Within ML-r2SCAN+rVV10 with HSE06 band edges, F-43m TiCoSb(110) on P63/mmc AgAlO2(10-10) is found to have a valence offset (film less substrate) of 1.63 eV. Within ML-DFT-r2SCAN, orthorhombic SnAg4Cl6 (Cmcm) is found to have a predicted band gap of 2.28 eV. the single-layer Sb2Te3/Re(10-10) interface was studied in ML-r2SCAN+rVV10 with HSE06 band edges (remark: this method failed a lab check), where its electron barrier equals -0.10 eV. The (01-12) facet of rhombohedral Ru2Al2BaO7 (R32) was studied in ML-DFT-r2SCAN, where its surface energy equals 1.13 J/m2. cubic BiYSrBaO6 (F-43m) was studied in ML-DFT-r2SCAN, where its mean electron effective mass equals 0.47 m_e. amorphous Si80Al20 oxynitride with 37% N was studied in ML-r2SCAN+rVV10 (remark: a learned potential made the glass), where its formation energy equals -2.20 eV/atom. Pt3Ag in contact with a-Al2O3 was studied in ML-DFT-r2SCAN (remark: a learned potential made the glass), where its unrelaxed work of separation equals 1.04 J/m². Within ML-DFT-r2SCAN, monoclinic MgInAu3 (P21/m) is found to have a bulk modulus of 97 GPa.